These calculated values have been blurred a little, so none is exact

With approximate HSE06, we obtain for a single Ga atom replacing As and N on the As sublattice side by side in zinc-blende GaAs a +1/0 charge-state transition energy above the VBM of 0.15 eV. With approximate HSE06, we obtain for Hf on In's site next to a vacancy of O in bixbyite In2O3 (Ia-3) a binding energy of the pair in charge state +1 of -0.8 eV.